## Tl2U3HfO12 in R-3m
ML-r2SCAN shifted to the HSE06 gap results
onset of direct absorption at 10 per μm: 4.41 eV

## ordered Na0.5Li0.5NiAsO4 in Pc, no. 7
ML-r2SCAN+U shifted to the HSE06 gap results
onset of direct absorption at 10 per μm: 5.63 eV

## ordered Ba0.75Ca0.25CdSe0.5S1.5 in Cc, no. 9
ML-r2SCAN+rVV10 shifted to the HSE06 gap results
onset of direct absorption at 10 per μm: 3.72 eV

## ReNa2OCl5 in I4mm, no. 107
ML-r2SCAN+rVV10 shifted to the HSE06 gap results
onset of direct absorption at 10 per μm: 3.37 eV

## Ba7H12Br2 in P-6
ML-r2SCAN shifted to the HSE06 gap results
onset of direct absorption at 10 per μm: 4.71 eV

## ZnCaSb2O5 in P21/c, no. 14
ML-r2SCAN shifted to the HSE06 gap results
onset of direct absorption at 10 per μm: 4.16 eV

## LaCaBaSbO6 in P-1, no. 2
ML-r2SCAN shifted to the HSE06 gap results
onset of direct absorption at 10 per μm: 6.28 eV

## BiSO3Cl in P21, no. 4
ML-r2SCAN shifted to the HSE06 gap results
onset of direct absorption at 10 per μm: 4.92 eV

## Rb2FeSO4F3 in Pbcn, no. 60
ML-r2SCAN+U shifted to the HSE06 gap results
onset of direct absorption at 10 per μm: 4.50 eV

## Cu2AgSbS4 in I-42m, no. 121
ML-r2SCAN shifted to the HSE06 gap results
onset of direct absorption at 10 per μm: 1.44 eV

## LiFrS in Cmcm, no. 63
ML-r2SCAN+rVV10 shifted to the HSE06 gap results
onset of direct absorption at 10 per μm: 4.27 eV

## CaMgCoHCl4 in P1
ML-r2SCAN shifted to the HSE06 gap results
onset of direct absorption at 10 per μm: 4.79 eV

## Cr4BiCoS8 in P23, no. 195
ML-r2SCAN shifted to the HSE06 gap results
onset of direct absorption at 10 per μm: 1.86 eV

## SnPb3Br8 in R-3m, no. 166
ML-r2SCAN+rVV10 shifted to the HSE06 gap results
onset of direct absorption at 10 per μm: 3.98 eV

## BPr3Mo4O14 in P-1, no. 2
ML-r2SCAN+U shifted to the HSE06 gap results
onset of direct absorption at 10 per μm: 2.14 eV

## BaRbScTe3 in Cmcm
ML-r2SCAN+rVV10 shifted to the HSE06 gap results
onset of direct absorption at 10 per μm: 2.55 eV